Neural-network predictions for known or invented materials (not simulated directly).

rhombohedral Ac₄InSb₂Se in R3̄m / ML-r2SCAN+rVV10 / predicted energy gap: 0.00 eV